Y3PO6 (R-3) was studied in ML-r2SCAN+U and HSE06, where its high-frequency relative permittivity equals 3.66.